The following values are all machine-learning estimates of the named functional's results, rather than calculations or measurements. Some random noise has been added.

Estimated Eb for neutral pair from neutral constituents (positive if bound) for a Si monovacancy adjacent to a W-for-Si substitution in zincblende Si0.5Ge0.5 (alloy in an ordered configuration) (estimated HSE06 hybrid DFT): 2.4 eV.
Estimated r2SCAN meta-GGA puts the relaxed adhesion energy (work per area to split the interface, minimized over which surface keeps the impurity) for the Pd (001)/SrMoO₃ (110) (cubic perovskite type) junction incorporating a sheet density of 4.5e14 nitrogen atoms per cm² (remark: not checked against measurements) at about 1.2 J/m².
The estimated HSE06 hybrid DFT number for the binding energy (positive if they attract) (between neutral defects) of a defect pair of an indium substitutional and a palladium substitutional (InGe–PdGe) in Ge is 0.4 eV.
In this work, the pair binding energy for neutral defects (positive if bound) for Zr on Al's site next to interstitial Hf in α-Al2O3 (R-3c) at the estimated HSE06 hybrid DFT level is 0.3 eV.
Density functional theory with estimated r2SCAN+rVV10 puts the impurity-modified work of separation for K (110)/YB₆ (111) (calcium hexaboride type) with an amount of nitrogen equivalent to 3.50 ML between film and substrate (remark: this method has passed no lab check, and failed one on pairs that react) at 1.55 J/m².
The estimated HSE06 hybrid DFT prediction for the E_bind (neutral defects, energy cost of separating the pair) of the Fe(i)–Ca(Ge) complex in zinc-blende SiGe (No. 216, alloy with ordered site occupancy) is about 2.7 eV.
Property: relaxed separation work (lower of the values for leaving the impurity on the film or on the substrate); system: Al (001) on Mg-ended KMgF₃ (001) (cubic perovskite type) with oxygen at a coverage of 0.50 ML where the two meet (remark: this method failed a lab check: a work of adhesion's change between two substrates); estimated r2SCAN+rVV10 value: about 0.64 J/m².
Applied to an interface between TaB₂ (AlB2 type) and Si (001) containing interstitial platinum (remark: an idealized interface), estimated r2SCAN meta-GGA gives the bulk-to-interface segregation energy as -2.3 eV.
For reference, the estimated HSE06 hybrid DFT neutral-interstitial binding energy for a dopant-vacancy complex of composition Be2V in diamond cubic Si after capturing an extra titanium atom between lattice sites is about 2.62 eV.
For the $\mathrm{Pt_{Mo}}$-$\mathrm{Cr_{i}}$ associate in 2H-MoS$_2$, the pair binding energy for neutral defects (> 0 is attractive) expected from estimated HSE06 hybrid DFT is 2.1 eV.
